Crystal & Symmetry & System & Method & Remark & Result \\
\hline
amorphous Si11Se56Te33 & - & - & ML-r2SCAN+rVV10 & a learned potential made the glass & gravimetric density 4.56 g/cm³ \\
Sr$_{2}$La$_{3}$Mg$_{10}$Ir$_{27}$Pt$_{18}$ & Pm$\bar{3}$m & - & ML-r2SCAN & - & predicted bandgap 0.00 eV \\
Fm-3m Cu(111) on Pn-3m Cu2O(111) & - & - & ML-r2SCAN+rVV10 with HSE06 band edges & this method failed a lab check & electron barrier height 0.87 eV \\
Hf & P63/mmc & dilute Ba solute & ML-r2SCAN & - & solution energy relative to the elemental solute 3.07 eV \\
Sr2ScOsO6 & P21/c & - & ML-r2SCAN+U & - & α$_{V}$/3 at 300 K 7.4 10⁻⁶/K \\
Ca4LaCu4O8Cl2 & I4/mmm & - & ML-r2SCAN+rVV10 & - & bulk modulus B$_{0}$ 105 GPa \\
BaCdS$_{2}$ & Pnma & - & ML-r2SCAN and r2SCAN+rVV10 & - & electronic contribution to the dielectric constant 5.54 \\
Ge$_{3}$Sn$_{2}$Se$_{2}$ & R$\bar{3}$m & neutral Sn vacancy, Sn-rich & ML-r2SCAN & - & E$_{form}$ 1.13 eV \\
Li in Ag at 550 K & - & - & ML-r2SCAN & - & free energy of grain boundary segregation -0.09 eV \\
PtSn$_{4}$ on germanium(111) & - & - & ML-r2SCAN & - & interface energy E$_{int}$ 0.55 J/m² \\
Rb$_{3}$CaTl$_{6}$InBr$_{12}$ & P$\bar{1}$ & - & ML-r2SCAN+rVV10 & - & conduction-band effective mass 0.63 mₑ \\
Mn$_{3}$InAlO$_{6}$ (0001) & R3m & from the bulk band edges & ML-HSE06 & - & E$_{vac}$ − E$_{VBM}$ 5.22 eV \\
K$_{6}$La$_{2}$Zr$_{2}$SiO$_{12}$ & P4/nmm & - & ML-r2SCAN & - & effective hole mass 2.47 mₑ \\
a-Ta-Al-Ge-O (cation ratio Ta:Al:Ge = 61:23:16) & - & - & ML-r2SCAN with HSE06's shift & a learned potential made the glass; this method failed a lab check & predicted optical band gap (Tauc) 4.87 eV \\
CdNb$_{2}$O$_{6}$ (100) & C2/m & - & an ML model of the study of adsorption in HSE06+D4 (starting from r2SCAN's structures) & - & ΔE$_{ads}$(H$_{2}$O) at the HSE06-D4 level -0.91 eV \\
CaMg$_{3}$(CO$_{3}$)$_{4}$ & R32 & Li dopant on a Ca site & ML-DD-RSH-CAM & further charges may be stable & acceptor ionization energy (0/-) 2.46 eV \\
zinc silicon nitride (010) covered by cubic strontium zirconate (110) & - & - & ML-r2SCAN+rVV10 with HSE06 band edges & - & hole barrier from SrZrO$_{3}$ into ZnSiN$_{2}$ -1.03 eV \\
Mg$_{2}$Si$_{3}$O$_{8}$ & C2/m & - & ML-r2SCAN+rVV10 & - & ΔE$_{f}$ -3.00 eV/atom \\
titanium monosilicide (210)/lanthanum oxytelluride (103) & - & - & ML-r2SCAN+rVV10 with HSE06 band edges & this method failed a lab check & electron barrier height 1.34 eV \\
K$_{2}$CdO$_{2}$ & C2/c & - & ML-r2SCANh & - & predicted bandgap 2.55 eV \\
W in Al at 800 K & - & - & ML-r2SCAN & - & free energy of grain boundary segregation -0.35 eV \\
Mg$_{3}$CuZn$_{2}$ & Cmmm & - & ML-r2SCAN & - & ΔE$_{f}$ -0.07 eV/atom \\
AuGa on AlN(0001) & - & - & ML-r2SCAN & - & interface energy E$_{int}$ 1.65 J/m² \\
CaCu$_{2}$SnS$_{4}$ & P3$_{1}$21 & - & ML-r2SCAN & without LO-TO splitting & maximum zone-center phonon frequency (no LO-TO splitting) 362 cm⁻¹ \\
Bi2OS2 & P4/nmm & Ag on Bi's site & ML-HSE06 & further charges may be stable & transition level ε(+/0) measured from the VBM 0.11 eV \\
amorphous B76C11H13 at 2.095 g/cm³ & - & - & ML-r2SCAN+rVV10 & a learned potential made the glass & energy of formation ΔE$_{f}$ 0.21 eV/atom \\
orthorhombic C8H6BrNS & P2_12_12_1, No. 19 & - & ML-r2SCAN+rVV10 & - & conduction-band effective mass 5.2 mₑ \\
Ba$_{2}$Ge$_{2}$Si & P4$_{2}$/mcm & - & ML-r2SCAN & - & predicted bandgap 0.00 eV \\
Fe$_{3}$W gate electrode on alumina, with 2 interfacial O atoms per nm² & - & - & ML-r2SCAN & a learned potential made the glass & work of adhesion W$_{ad}$ for rigid separation 2.13 J/m² \\
BiRuO$_{5}$ & C2/c & at 300 kelvin & ML-r2SCAN+U & - & phonon thermal conductivity of the isotopically pure crystal 3.8 W/(m·K) \\
tetragonal SmNi2Ga2 & I4/mmm, No. 139 & (1 0 4) slab & ML-r2SCAN & - & surface energy γ 1.41 J/m² \\
SrSnAs$_{2}$ & Fdd2 & - & ML-r2SCAN & - & conduction-band effective mass 0.262 mₑ \\